Estimates for ideal, clean interfaces

We ran estimated r2SCAN+rVV10 on Fm-3m InTe(100) on Fm-3m Ag(100) and found that its interface separation energy is 1.13 J/m².
When tetragonal magnesium silicon arsenide (101) deposited on hexagonal lanthanum fluoride selenide (10-10) is calculated with estimated r2SCAN+rVV10, the interface separation energy is 0.67 J/m².
We ran estimated r2SCAN+rVV10 on monoclinic Hf2Te (100) deposited on trigonal silica (10-10) (remark: this method failed a lab check: work of separation) and found that its interface separation energy is 2.22 J/m².
We ran estimated r2SCAN+rVV10 on cubic ScPd3 (100) deposited on tetragonal Ga2AsP (100) [zincblende (110)] (remark: this method failed a lab check: work of separation) and found that its interface separation energy is 2.19 J/m².
When Fm-3m Ir(100) on Aem2 Ta3S2(010) is calculated with estimated r2SCAN+rVV10, the interface separation energy is 1.78 J/m².
When hexagonal zirconium monotelluride (10-11) deposited on monoclinic Cu2SiS3 (010) is calculated with estimated r2SCAN+rVV10 (remark: this method failed a lab check: work of separation), the interface separation energy is 1.88 J/m².
We ran estimated r2SCAN+rVV10 on tetragonal CoPt (100) deposited on triclinic magnesium pyrovanadate (001) (remark: this method failed a lab check: work of separation) and found that its interface separation energy is 1.39 J/m².
We ran estimated r2SCAN+rVV10 on hexagonal CoSn (0001) deposited on tetragonal Nb5Te4 (110) and found that its interface separation energy is 1.67 J/m².
When cubic Ti3AlN (100) deposited on tetragonal molybdenum disilicide (001) is calculated with estimated r2SCAN+rVV10, the interface separation energy is 3.18 J/m².
We ran estimated r2SCAN+rVV10 on Pm-3m ScPd3(110) on P42/mnm GeO2(101) (remark: this method failed a lab check: work of separation) and found that its interface separation energy is 2.79 J/m².
We ran estimated r2SCAN+rVV10 on hexagonal hafnium (0001) deposited on orthorhombic lanthanum lutetium oxide (100) (remark: this method failed a lab check: work of separation) and found that its interface separation energy is 2.28 J/m².
We ran estimated r2SCAN+rVV10 on cubic ruthenium aluminide (110) deposited on monoclinic zirconium trisulfide (001) (remark: this method failed a lab check: work of separation) and found that its interface separation energy is 1.7 J/m².
We ran estimated r2SCAN+rVV10 on hexagonal neodymium (0001) deposited on cubic barium fluoride (111) (remark: this method failed a lab check: work of separation) and found that its interface separation energy is 0.63 J/m².
When rhombohedral PtTe (0001) deposited on hexagonal scandium monotelluride (10-10) is calculated with estimated r2SCAN+rVV10, the interface separation energy is 0.45 J/m².
We ran estimated r2SCAN+rVV10 on the rutile-type zinc fluoride (100)/CuPd (110) interface (remark: this method has passed no lab check, and failed one on pairs that react) and found that its work of interfacial separation per unit area is 0.53 J/m².
When Y(0001) on Ta-ended TaN(10−11) (tungsten carbide structure) is calculated with estimated r2SCAN+rVV10 (remark: this method has passed no lab check, and failed one on pairs that react), the work of interfacial separation per unit area is 3.1 J/m².
When orthorhombic Ag2BaSnS4 (001) deposited on tetragonal Ba2OTe (001) is calculated with estimated r2SCAN+rVV10, the interface separation energy is 0.45 J/m².
We ran estimated r2SCAN+rVV10 on orthorhombic nickel monoboride (010) deposited on orthorhombic Ba3P4 (100) (remark: this method failed a lab check: work of separation) and found that its interface separation energy is 1.68 J/m².
When the scheelite-type calcium tungstate (112)/lanthanum (001) interface is calculated with estimated r2SCAN+rVV10 (remark: this method failed a lab check: a work of adhesion's change between two substrates), the work of interfacial separation per unit area is 1.19 J/m².
We ran estimated r2SCAN+rVV10 on orthorhombic AuSn4 (001) deposited on silica (001) [I-42d] (remark: this method failed a lab check: work of separation) and found that its interface separation energy is 0.95 J/m².
We ran estimated r2SCAN+rVV10 on cubic LaPb3 (110) deposited on monoclinic indium niobate (010) (remark: this method failed a lab check: work of separation) and found that its interface separation energy is 1.43 J/m².
We ran estimated r2SCAN+rVV10 on Fm-3m Ca(111) on Pm-3m ErMg(111) and found that its interface separation energy is 1.46 J/m².
We ran estimated r2SCAN+rVV10 on cubic LaNi2 (110) deposited on orthorhombic Sr3GeO (100) (remark: this method failed a lab check: work of separation) and found that its interface separation energy is 1.53 J/m².
We ran estimated r2SCAN+rVV10 on tungsten (100) [Im-3m] deposited on cubic cobalt disilicide (111) and found that its interface separation energy is 4.95 J/m².
We ran estimated r2SCAN+rVV10 on tetragonal pentamolybdenum trisilicide (110) deposited on tetragonal indium (001) and found that its interface separation energy is 2.38 J/m².
We ran estimated r2SCAN+rVV10 on orthorhombic Zn2PN3 (100) deposited on trigonal germanium dioxide (10-10) and found that its interface separation energy is 2.35 J/m².
We ran estimated r2SCAN+rVV10 on P21/m Ta2Se3(10-1) on Fm-3m Pd(110) and found that its interface separation energy is 1.71 J/m².
We ran estimated r2SCAN+rVV10 on orthorhombic cobalt digermanide (201) deposited on orthorhombic copper germanide (001) and found that its interface separation energy is 2.01 J/m².
When tetragonal iron platinum (101) deposited on tetragonal La2Pd2O5 (110) is calculated with estimated r2SCAN+rVV10 (remark: this method failed a lab check: work of separation), the interface separation energy is 1.81 J/m².
We ran estimated r2SCAN+rVV10 on the CrB-type tantalum monoboride (101)/CuZn (110) interface (remark: this method has passed no lab check, and failed one on pairs that react) and found that its work of interfacial separation per unit area is 3.34 J/m².
When the rock salt-type calcium oxide (001)/lanthanum (111) interface is calculated with estimated r2SCAN+rVV10 (remark: this method failed a lab check: a work of adhesion's change between two substrates), the work of interfacial separation per unit area is 0.84 J/m².
We ran estimated r2SCAN+rVV10 on Pm-3m ZrRh3(100) on P6/mmm LaCu2(10-11) and found that its interface separation energy is 3.78 J/m².